1. Cu2 Ir1 Nb1 (space group P4/mmm, No. 123): ML-r2SCAN meta-GGA plasma frequency 5.65 eV
2. Ni1 Pt2 Si1 (space group P4/mbm, No. 127): ML-r2SCAN meta-GGA plasma frequency 2.20 eV
3. La6Si2As3Te (space group C2/m): ML-r2SCAN meta-GGA plasma frequency 2.09 eV
4. Hf2Zr7Ni2Bi2P2 (space group P21/m): ML-r2SCAN meta-GGA plasma frequency 2.38 eV
5. K3Ba2Zr11N6O12 (space group I4/mmm): ML-r2SCAN meta-GGA plasma frequency 3.07 eV
6. B6 Cu1 O18 Sr7 (space group R-3, No. 148): ML-r2SCAN meta-GGA plasma frequency 0.43 eV
7. Ag1 Nb5 Ta2 (space group I4/mmm, No. 139): ML-r2SCAN meta-GGA plasma frequency 5.07 eV
8. C1 Nb2 Rh1 (space group P6_3/mmc, No. 194): ML-r2SCAN meta-GGA plasma frequency 4.47 eV
9. Au1 Ga3 La2 (space group Imm2, No. 44): ML-r2SCAN meta-GGA plasma frequency 2.96 eV
10. Ni4 Sr3 Te4 (space group I-43m, No. 217): ML-r2SCAN meta-GGA plasma frequency 1.56 eV
11. Al2 Au3 Mg3 (space group P6_3/mcm, No. 193): ML-r2SCAN meta-GGA plasma frequency 5.07 eV
12. Rh1 Sc1 Sr1 (space group R-3m, No. 166): ML-r²SCAN+rVV10 plasma frequency 2.58 eV
13. Al2 Cu6 Mg3 Rh3 Th1 (space group Pmm2, No. 25): ML-r2SCAN meta-GGA plasma frequency 4.05 eV
14. NbZr2SnN (space group Cmmm): ML-r2SCAN meta-GGA plasma frequency 3.50 eV
15. Al1 Er1 Ni2 (space group P6_3/mmc, No. 194): ML-r2SCAN meta-GGA plasma frequency 4.92 eV
16. Mg4AgHf7 (space group C2/m): ML-r2SCAN meta-GGA plasma frequency 2.59 eV